Provenance: each value below was estimated by a machine-learned model emulating the named method, and none was calculated or measured. Some random noise has been added.

At the ML-estimated r2SCAN+rVV10 level, the relaxed work of adhesion for the Ru(0001)/Ta2C(01-12) (anti-CdI2 structure) junction incorporating Cl impurities at 7.7e14 cm⁻² (remark: this method has passed no lab check, and failed one on pairs that react) is 0.5 J/m2.
The relaxed film-substrate work of separation for the Nb(110)/TiAl-ended antiperovskite-type Ti3AlC(111) junction incorporating an amount of B equivalent to 1/4 ML (remark: this method has passed no lab check, and failed one on pairs that react), according to ML-estimated r2SCAN+rVV10, is about 5.0 J/m².
The impurity-modified work of separation for Zn(0001) on Ti-ended 211 MAX-type Ti2AlC(0001) with N impurities at 1.2e15 cm⁻² between them (remark: this method has passed no lab check, and failed one on pairs that react), according to ML-estimated r2SCAN+rVV10, is about 2.05 J/m².
Within ML-estimated r2SCAN, the work of adhesion (energy per area to part the interface into relaxed surfaces, leaving the impurity where the energy is lower) for the Tl(0001)/MgB2(10-11) (aluminium diboride structure) junction incorporating Si at a dose of 8.7e14 cm^-2 (remark: not checked against measurements) comes to 0.9 J/m².
Evaluating the relaxed work of separation (cost per unit area of detaching the film, with the impurity on the more favourable face) for a film of Ag(111) on MoSi2(001) (molybdenum disilicide structure) with 7.6 N atoms per square nanometre at the interface (remark: this method has passed no lab check, and failed one on pairs that react) with ML-estimated r2SCAN+rVV10 gives about 1.5 J/m².
Entry for Ag(111) on W2C(111) (ζ-Fe2N structure) with 6.1e14 C atoms per square centimetre where the two meet (remark: not checked against measurements): ML-estimated r2SCAN work of separation (relaxed separated slabs minus the joined interface, per unit area, with the impurity on its preferred side) = 1.4 J/m2.
Evaluating the work of adhesion (energy per area to part the interface into relaxed surfaces, leaving the impurity where the energy is lower) for CoAl(110) deposited over 13.9 atoms/nm² of Cr on MoB2(01-12) (rhombohedral MoB2 structure) (remark: this method has passed no lab check, and failed one on pairs that react) with ML-estimated r2SCAN+rVV10 gives 4.5 J/m².
With exchange and correlation described by ML-estimated r2SCAN+rVV10, the work of separation for an interface holding F at a dose of 5.1e14 cm^-2 between Cu(111) and Sr-ended SrMoO3(001) (cubic perovskite structure) (remark: this method has passed no lab check, and failed one on pairs that react) is about 0.6 J/m².
Here the relaxed work of separation for the Ga(010)/rutile-type TiO2(110) stack with 7.8e14 C atoms per square centimetre between the layers (remark: this method failed a lab check: a work of adhesion's change between two substrates) is given by ML-estimated r2SCAN+rVV10 as 0.8 J/m².
Based on ML-estimated r2SCAN, the work of adhesion (energy per area to part the interface into relaxed surfaces, leaving the impurity where the energy is lower) for Nb(110) in contact with Ta-ended CuAl2-type Ta2B(001) across an interface containing Cl at a dose of 4.5e14 cm^-2 (remark: not checked against measurements) is estimated at about 1.56 J/m2.
The table lists the ML-estimated r2SCAN relaxed film-substrate work of separation for a film of Ni(111) on TiO2(101) (rutile structure) with 12.0 atoms of S per square nanometre at the interface (remark: not checked against measurements) as 0.2 J/m².
For an overlayer of Sn(100) on anti-anatase-type Mo2N(101) with 11.8 H atoms per square nanometre at the buried interface (remark: this method has passed no lab check, and failed one on pairs that react), we find the ML-estimated r2SCAN+rVV10 interfacial work of separation to be about 0.8 J/m².
